Q: What does ML-DFT-r2SCAN give for a neutral platinum vacancy (V(Pt)) in PtSb2 (space group Pnnm, orthorhombic) (Pt-rich)?
A: The defect formation energy is 3.12 eV.

Q: What does ML-DFT-r2SCAN give for Nb2K2Sb2O11 (space group P4_12_12, tetragonal)?
A: The energy of formation is -2.30 eV per atom.